# Learned estimates of DFT results for real and hypothetical materials (not first-principles results)

Calculations on Co4ScSb3S8I4 in P-31c with ML-r²SCAN (remark: without LO-TO splitting) yield a highest zone-center phonon frequency of 392 cm-1.
Calculations on Ge2RhZn in R3m with ML-r²SCAN+rVV10 yield a plasma frequency of 5.8 eV.
With ML-r²SCAN, we obtain for PbPt on amorphous Al2O3 (remark: a learned potential made the glass) a unrelaxed work of separation of 0.3 J/m².
Calculations on a (110)-oriented surface of Ti2Ca3O7 in I4/mmm (from the bulk band edges) with ML-r²SCAN yield an ionization energy of 6.2 eV.
With ML-r²SCAN+rVV10, we obtain for a film of Ir (100) on RuSi (100) (remark: this method failed a lab check) a work of separation of 5.0 J/m².
Calculations on NbTaAs6O20 in P4 with ML-r²SCAN+rVV10 yield an estimated band gap of 2.9 eV.
With ML-r²SCAN, we obtain for Zn7Sc4LiRb12F36 in C2/m an estimated band gap of 0.0 eV.
Calculations on a (110)-oriented surface of wurtzite-stannite MnCu2GeS4 (from the bulk band edges) with ML-HSE yield an ionization energy of 5.7 eV.
Calculations on a MgGeN2 (100)/Mg3Sb2 (10-11) heterostructure with ML-r²SCAN+rVV10 with HSE06 band edges yield a valence offset (film less substrate) of -2.1 eV.
With ML-HSE06 on a learned potential's paths, we obtain for interstitial Mg (Mg_i) diffusion in MgSiP2 in I-42d (ion charge: 2, path: the easiest) a migration barrier of 0.3 eV.
With ML-r²SCAN+rVV10, we obtain for amorphous Y0.69Ta0.14Sc0.1Lu0.07O1.64 (remark: a learned potential made the glass) a formation energy of -3.7 eV/atom.
With ML-HSE06 + SOC, we obtain for the Al0.75Ga0.25As0.875P0.125–AlP heterointerface grown on GaAs(001) (remark: this method failed a lab check) a hole barrier from the first layer into the second of 0.4 eV.
With ML-HSE, we obtain for Au2YAs2 in P1 an estimated band gap of 0.0 eV.
With ML-r²SCAN, we obtain for Rb2HfGa2MoO10 in P-1 an estimated band gap of 2.7 eV.
With ML-r²SCAN, we obtain for CrNb5Hf6C10 in I4mm a plasma frequency of 2.9 eV.
With ML-r²SCAN, we obtain for Be3HgS4 in P-43m an electronic permittivity by r2SCAN of 5.8.
With an ML model of a dielectric-dependent hybrid + SOC, we obtain for the β-Al0.75In0.25GaO3–β-(Al0.625Ga0.375)2O3 heterointerface grown on β-AlGaO3(−201) (remark: this method failed a lab check) an electron barrier from the first layer into the second of 0.6 eV.
Calculations on a neutral vacant P site in Ni19Tb5P12 in P-62m (P-rich growth conditions) with ML-r²SCAN yield a formation energy of 2.3 eV.
With ML-r²SCAN+rVV10 with HSE06 band edges, we obtain for the IrTe2–single-layer Bi2Te3 interface (remark: this method failed a lab check) an electron barrier of -0.2 eV.
With ML-HSE06 + SOC, we obtain for Al0.5Ga0.5As0.625P0.375/Zn0.1875Mg0.8125S0.75Se0.25 on InP(110) (remark: this method failed a lab check) an electron barrier from the first layer into the second of 0.2 eV.
With ML-r²SCAN, we obtain for Al6Zn3Si4Ge3H2N18 in P21/c a static dielectric constant of 8.
With an ML model of a learned potential, we obtain for amorphous Si62Ta23Au15 oxynitride with 18% N a density of 4.1 g/cm³.
Calculations on the W (110)–single-layer PdSe2 interface with ML-r²SCAN+rVV10 with HSE06 band edges (remark: this method failed a lab check) yield an electron barrier of 1.1 eV.
With ML-HSE, we obtain for Np2Ca2O7 in P21/m an estimated band gap of 2.6 eV.